Surrogate-model predictions

{"compound": "ZrSiO4", "space_group": "I4_1/amd, #141", "system": "Y_{Zr}-Co_{i} pair", "method": "ML-predicted HSE06", "remark": "shallow levels aren't counted", "transition level above valence band (0/-1) [eV]": 5.66}
{"compound": "monoclinic ZrO2", "system": "Cl_{O}-Se_{O} pair", "method": "surrogate HSE06", "remark": "shallow levels aren't counted", "transition level above valence band (+1/0) [eV]": 4.8}